Surrogate-model predictions

With an ML model of the study of adsorption in HSE06+D4 (starting from r²SCAN's structures), we obtain for the (1 1 0) facet of Rh2ZrO5 (Pnnm) an adsorption energy of S by HSE06+D4 of -0.95 eV.
With an ML model of the study of adsorption in HSE06 (starting from r²SCAN's structures), we obtain for the (2 3 0) facet of CaAl4O7 (Pmn21) an adsorption energy of NH3 by HSE06 of -1.43 eV.
With ML-r2SCAN meta-GGA, we obtain for the (0 2 1) facet of La3SnN2 (Pmmn) an adsorption energy of O by r2SCAN of -2.19 eV.
With an ML model of the study of adsorption in HSE06+D4 (starting from r²SCAN's structures), we obtain for the (11-28) facet of Ti2GaC (P63/mmc) an adsorption energy of H by HSE06+D4 of -1.17 eV.
With ML-RPBE, we obtain for the (0 1 0) facet of Ba3GeSe4 (Pmn21) an adsorption energy of H by RPBE of 0.97 eV.
With ML-r2SCAN meta-GGA, we obtain for the (1 1 1) facet of ScAu3 (Pm-3m) an adsorption energy of CO by r2SCAN of -0.83 eV.
With ML-RPBE, we obtain for the (2 1 1) facet of AlV (Pm-3m) an adsorption energy of H by RPBE of -0.36 eV.
Calculations on the (0 1 0) facet of Zr3Al2Si (Cmcm) with ML-r2SCAN meta-GGA yield an adsorption energy of H by r2SCAN of -0.54 eV.